Machine-learning estimates, not calculations

Within ML-predicted HSE06, the N vacancy paired with Re on the Si sublattice at nearest-neighbour distance in β-Si3N4 is found to have a complex binding energy for total charge 0 of 3.09 eV.
The Zn_Ga substitutional defect and Cd occupying one Ga site on neighbouring sites in β-Ga2O3 was studied in ML-predicted HSE06, where its binding energy when E_F lies at mid-gap equals -0.39 eV.
Within ML-predicted HSE06, the first-neighbour pair formed by the Re_Ga substitutional defect and a single Mn atom replacing Ga in cubic GaAs is found to have a binding energy (positive if they attract) (Mn_Ga(-1) + Re_Ga(0) → Mn_Ga–Re_Ga(-1)) of 0.23 eV.
Fe substituting for Y next to substitutional Zn on the Y sublattice in cubic Y2O3 (Ia-3) was studied in ML-estimated HSE06, where its binding energy (positive if they attract) (between neutral defects) equals 0.7 eV.
Within ML-HSE06, the first-neighbour pair formed by one Ca atom in place of a host Hf atom and an interstitial Fe atom in monoclinic HfO2 (P21/c) is found to have a pair binding energy at total charge +2 of 2.36 eV.
Substitutional Be on the Ti sublattice paired with substitutional P on the O sublattice in anatase TiO2 (I41/amd) was studied in ML-predicted HSE06, where its fixed-charge binding energy for Be_Ti(-2) + P_O(+7) → Be_Ti–P_O(+5) equals 3.52 eV.
Sb occupying one Mo site immediately neighbouring the Re_Mo substitutional defect in molybdenite (MoS2) (P63/mmc) was studied in ML-HSE06, where its complex binding energy, Re_Mo(+1) + Sb_Mo(-1) → Re_Mo–Sb_Mo(0) equals 0.36 eV.
Within ML-estimated HSE06, interstitial N with a single Y atom replacing Si as its nearest neighbour in alpha-quartz SiO2 (P3221) is found to have a binding energy (Fermi level at the conduction band's bottom) of -0.76 eV.